# Machine-learning estimates for known or invented materials

Task: estimate the ML-r2SCAN+U shifted to the HSE06 gap result for cobalt hexafluorozirconate (R3̄m, #166).
Answer: onset of direct absorption at 1 per μm 5.71 eV